Cd2ZnTe3(010) surface (Cc) (from the bulk band edges) was studied in ML-r2SCAN+rVV10, where its ionization energy equals 5.48 eV.